Within ML-r2SCAN, VAlO4 in I-4 is found to have a bulk modulus of 10.4 GPa.
The (10-14) surface plane of ScMg2Ag3 in P-3m1 was studied in ML-r2SCAN, where its work function equals 3.77 eV.